# Learned estimates of DFT results for materials that may not exist (not first-principles results)

1. V₃InAgF₁₈ in P2₁: ML-HSE06 hybrid DFT ion-clamped dielectric constant 2.5
2. Y₅H₉Ru₄S₉O₁₂ in P2₁/c: ML-HSE06 hybrid DFT ion-clamped dielectric constant 5.2
3. MgAuInS₂ in P4mm: ML-HSE06 hybrid DFT ion-clamped dielectric constant 6.6
4. YCoSeO6 in P312: ML-r2SCAN+U ion-clamped dielectric constant 4.5